Machine-learning estimates, not calculations

monoclinic ZrO2, Si_O-O_i pair / ML-predicted HSE06 / binding energy (positive if they attract) (Si_O(+4) + O_i(0) → Si_O–O_i(+4)): 4.29 eV
wurtzite BeO, substitutional W on the Be sublattice diffusing with a Be vacancy with charge -2 / ML-estimated r2SCAN / migration barrier: 2.61 eV
c-Si, Li_i defect adjacent to an extra H atom between lattice sites / ML-predicted HSE06 / binding energy of the complex formed via H_i(-1) + Li_i(+1) → H_i–Li_i(0): 1.09 eV
bixbyite In2O3, interstitial Fe atom adjacent to an empty O lattice site / ML-HSE06 / binding energy when E_F lies at the host's own trapped hole's level: -1.76 eV
α-Al2O3, Ba on Al's site next to Cu on Al's site / ML-predicted HSE06 (remark: shallow levels aren't counted) / -2/-3 thermodynamic level (from VBM): 4.59 eV
Hf0.5Zr0.5O2 in hafnia's polar orthorhombic form, with Hf and Zr in alternate (001) planes, Mg on Hf's site next to interstitial O / surrogate HSE06 / binding energy of the pair in charge state 0: 1.7 eV
diamond-cubic Ge, Bi on Ge's site next to a vacancy of Ge / surrogate HSE06 (remark: shallow levels aren't counted) / -1/-2 level, VBM-referenced: 0.42 eV
anatase TiO2 [I41/amd], nearest-neighbor pair of a missing O atom and B replacing a Ti atom / surrogate HSE06 / binding energy (positive if they attract) (B_Ti(0) + v_O(+2) → B_Ti–v_O(+2)): 0.75 eV